- film of copper(111) on α-cristobalite-type silica(111): ML-r2SCAN+rVV10 with HSE06 band edges n-type SBH 4.81 eV